Rough figures, taken from calculations and perturbed at random.

If approximate hybrid DFT (HSE06) is used for the interface of Si0.75Ge0.25 on Si(110) (remark: the alloy is an ordered stand-in), the resulting valence band offset (Si0.75Ge0.25 less Si) is 0.0 eV.
As for interstitial Pt diffusion in α-quartz SiO2 (+2 charge state), the upper bound on the migration barrier (in all three dimensions) with approximate DFT (r2SCAN) comes out at about 2.0 eV.
Within the approximate r2SCAN+rVV10 with HSE06 band edges approximation, the valence offset (film less substrate) for Pnma MoO3 (100)/P4mm BaTiO3 (110) takes the value -1.9 eV.
Note on vacancy-assisted diffusion of substitutional N on O sites in zircon-type ZrSiO4 (-1 charge state) (remark: At the highest saddle the closed shell isn't the lowest electronic state): top of the highest hop in which the guest moves with approximate DFT (r2SCAN) is 4.1 eV.
If approximate hybrid DFT (HSE06) is used for a complex of an Al-for-Mg substitution and a missing O atom in rock salt MgO, the resulting binding energy (positive if they attract) (Al_Mg(+1) + v_O(+1) → Al_Mg–v_O(+2)) is about -0.8 eV.
The approximate DFT (r2SCAN) result for the unrelaxed work of separation of a La3Pt gate on a-ZrO2 (remark: a learned potential made the glass) is 4.29 J/m².
Entry for Ca migration by the vacancy mechanism in GaN (P63mc, wurtzite, on Ga's site, paired with a vacancy of Ga, charge -4) (remark: The guest and the vacancy have formal charges of one sign, so they may repel, and be kept together only by the definition): approximate hybrid DFT (HSE06) migration barrier (within the (0 0 1) plane) = 2.17 eV.
Here the segregation energy from the bulk for Ga for Ge in plane 5 (site 5, with 3 Ge and 1 Si as neighbours) at a contact of amorphous Ti0.50(Si,Ge)0.50 on Si0.5Ge0.5, wide sample 3 is given by approximate r2SCAN (VASP, relaxed, force limit: 0.01) as -0.27 eV.
The short answer is that the approximate HSE06 with spin–orbit coupling shift of the electron barrier for sample 4 of the Si/amorphous Ti0.50Si0.50 junction with Si replaced by Sb at site 1 of the film (neighbour shell of 1 Ti and 3 Si) is 0.08 eV.
Approximate r2SCAN (VASP, unrelaxed, k points: 3, spin orbit: False) | Si-site Sb at the junction of amorphous Ti0.50Si0.50 with Si (wide sample no. 9, plane 1, site no. 2, local environment: 1 Ti, 4 Si) | shift of the electron barrier | -0.06 eV
Our approximate r2SCAN with hybrid band edges estimate of the electron barrier for amorphous La0.7Si0.3O1.65 on monolayer MoS2 (remark: a learned potential made the glass; this method failed its lab check) is about 3.47 eV.
Property: conduction offset (film less substrate); system: F-43m GaAs (110)/Pbam Bi2Al4O9 (010); approximate r2SCAN+rVV10 with HSE06 band edges value: -0.23 eV.
Based on approximate r2SCAN+rVV10 with HSE06 band edges, the electron barrier from the lower sheet into the upper for a bilayer with MoTeS on top of MoTe2 is estimated at -0.91 eV.
For interstitial H diffusion in monoclinic HfO2 (-1 charge state) (remark: The r2SCAN search in the smaller supercell gave a path whose top lies 0.5 eV above this path's highest saddle in that same cell), the upper bound on the migration barrier (in all three dimensions) expected from approximate DFT (r2SCAN) is 2.3 eV.
Method: approximate DFT (r2SCAN); property: migration barrier (in all three dimensions); structure: Fe migration by the interstitial mechanism in SiGe (F-43m, ordered zinc-blende, charge +1, unpaired electrons: 3) (remark: The search reached its limit of time before it had tried every likely hop, so a lower path is likelier than usual); value: 0.11 eV.
[approximate DFT (r2SCAN)] The lowest energy found relative to the nearest pair (charge -1, 3.55 Å apart) for a complex of a F-for-O substitution and a Li-for-Ga substitution in monoclinic Ga2O3 is about 1.01 eV.
What does approximate DFT (r2SCAN) give for the upper bound on the migration barrier (in all three dimensions) of Mo migration by the interstitial mechanism in TiO2 (P42/mnm, rutile, charge +6) (remark: r2SCAN's barrier changed by +0.97 eV from the smaller supercell to the larger, so it may not be converged in the cell's size)? about 1.54 eV.
Using approximate r2SCAN+rVV10 with HSE06 band edges, we find that the hole barrier from the lower sheet into the upper for GeS on GaS (remark: this method failed a lab check: barrier for holes) is about -1.79 eV.
